Predictions of a model fitted to DFT for materials that may not exist (not first-principles results)

(H3O)CdBr3 (Pnma, No. 62), (001) surface, from the bulk band edges | ML-HSE06 | E_vac − E_CBM: 3.4 eV
Sr2InNbO6 (P2_1/c, No. 14), (010) surface, from the bulk band edges | ML-HSE06 | E_vac − E_CBM: 2.3 eV
CsCdCo2Cl8 (P-1, No. 2), (1-11) surface, from the bulk band edges | ML-r2SCAN+rVV10 | E_vac − E_CBM: 6.6 eV
La2Sn2SiO9 (C2/m, No. 12), (100) surface, from the bulk band edges | ML-HSE06 | E_vac − E_CBM: 2.1 eV
Li2RaMg(PO4)2 (P-3), (11-22) surface, from the bulk band edges | ML-HSE06 | E_vac − E_CBM: 0.1 eV
In2SiTe (I-42d, No. 122), (100) surface, from the bulk band edges | ML-HSE06 | E_vac − E_CBM: 4.0 eV
Lu2Si2O7 (lutetium pyrosilicate) (C2/m, No. 12), (201) surface, from the bulk band edges | ML-HSE06 | E_vac − E_CBM: 1.5 eV
Ca2LaGaS5 (Cmc2_1, No. 36), (010) surface, from the bulk band edges | ML-r2SCAN+rVV10 | E_vac − E_CBM: 4.4 eV
ordered CuIn0.5Al0.5Te2 (I-4, No. 82), (101) surface, from the bulk band edges | ML-HSE06 | E_vac − E_CBM: 3.7 eV
InAlP2 (R3m), (11-20) surface, from the bulk band edges | ML-r2SCAN | E_vac − E_CBM: 3.7 eV
SO2 (sulfur(IV) oxide) (C2, No. 5), (20-1) surface, from the bulk band edges | ML-r2SCAN+rVV10 | E_vac − E_CBM: 4.2 eV
Sr4Nb2O9 (P6_3/m, No. 176), (0001) surface, from the bulk band edges | ML-HSE06 | E_vac − E_CBM: -0.8 eV